Estimates for ideal, clean interfaces

Task: estimate the ML-estimated r2SCAN+rVV10 result for I4/mmm Ca4Sb2O(001) on P212121 Ag2SiO3(001).
Answer: work of separation 1.54 J/m²

Task: estimate the ML-estimated r2SCAN+rVV10 result for the P6/mmm LaZn₅(112̄1)/Fd3̄m SrPd₂(111) interface.
Answer: work of separation 2.15 J/m²

Task: estimate the ML-estimated r2SCAN+rVV10 result for the Cmcm ZrSi(010)/Pnma IrGe(011) interface.
Answer: work of separation 2.67 J/m²

Q: What does ML-estimated r2SCAN+rVV10 give for the F4̄3m ZnTe(110)/I4/mmm Ba₃In₂O₆(001) interface?
A: The work of separation is 0.55 J/m².